Rough figures, taken from calculations and perturbed at random

β-Si3N4, P on Si's site next to Si on N's site
functional: approximate HSE06
remark: P_Si–Si_N(+2) can rearrange into a lower defect; the host may rearrange around P_Si–Si_N(+2); P_Si–Si_N can rearrange into a lower defect
binding energy for P_Si(+1) + Si_N(+1) → P_Si–Si_N(+2): 0.91 eV

rock-salt MgO, one B atom in place of a host Mg atom and a single Sc atom replacing Mg side by side
functional: approximate HSE06
binding energy associated with B_Mg(0) + Sc_Mg(+1) → B_Mg–Sc_Mg(+1): 0.26 eV

alpha-Al2O3 (R-3c), Ga at a site normally held by Al and interstitial Cu side by side
functional: approximate HSE06
binding energy (positive if they attract) (between neutral defects): 1.26 eV

bixbyite Y2O3, F_O-V_O pair
functional: approximate HSE06
neutral-state association energy: 0.79 eV

Hf0.5Zr0.5O2 in hafnia's polar orthorhombic form, with Hf and Zr in alternate (001) planes, Al_Zr-Ti_Hf complex
functional: approximate HSE06
association energy for Al_Zr(-1) + Ti_Hf(-1) → Al_Zr–Ti_Hf(-2): 0.33 eV

SiGe, ordered as zinc blende (the real alloy is random), F_i interstitial beside the silicon vacancy
functional: approximate HSE06
remark: v_Si–F_i(-2) can rearrange into a lower defect; F_i can rearrange into a lower defect
binding energy (positive if they attract) (v_Si(-1) + F_i(-1) → v_Si–F_i(-2)): 0.65 eV

hexagonal La2O3 (P-3m1), Ge_La-Ge_La pair
functional: approximate HSE06
energy gain upon Ge_La(+1) + Ge_La(+1) → Ge_La–Ge_La(+2): -0.06 eV

diamond, substitutional O on the C sublattice beside As at a C site
functional: approximate HSE06
remark: As_C–O_C(0) has rearranged away from the named sites
binding energy in the neutral charge state: 4.35 eV

quartz (SiO2) (P3221), complex of a S atom occupying an O site and a missing Si atom
functional: approximate HSE06
remark: the host may rearrange around v_Si(-2)
reaction energy gain for S_O(0) + v_Si(-2) → S_O–v_Si(-2): 4.83 eV

baddeleyite (ZrO2), nearest-neighbour configuration of the O_i defect and a single Hf atom replacing Zr
functional: approximate HSE06
complex binding energy for total charge -2: -0.11 eV

h-BN (P63/mmc), Mg on B's site next to a vacancy of B
functional: approximate HSE06
remark: Mg_B–v_B(+1) can rearrange into a lower defect; Mg_B–v_B can rearrange into a lower defect; v_B can rearrange into a lower defect
binding energy evaluated at the valence band's top: 3.08 eV

monoclinic HfO2, magnesium substituting for hafnium next to silicon in place of one hafnium atom
functional: approximate HSE06
remark: the host may rearrange around Mg_Hf–Si_Hf(0)
charge-conserving binding energy for Mg_Hf(0) + Si_Hf(0) → Mg_Hf–Si_Hf(0): 1.17 eV

diamond cubic Si, Bi on Si's site next to interstitial Si
functional: approximate HSE06
fixed-charge binding energy for Bi_Si(0) + Si_i(-1) → Bi_Si–Si_i(-1): 0.28 eV

β-Ga2O3, Fe in place of one Ga atom next to Li in place of one Ga atom
functional: approximate HSE06
fixed-charge binding energy (q = -1): 0.37 eV

orthorhombic Si2N2O, O on N's site next to interstitial H
functional: approximate HSE06
remark: the host may rearrange around O_N–H_i(-2)
defect-pair binding energy for O_N(-1) + H_i(-1) → O_N–H_i(-2): 0.31 eV

wurtzite GaN, Mn_Ga-V_Ga complex
functional: approximate HSE06
binding energy of the +2 complex: 0.16 eV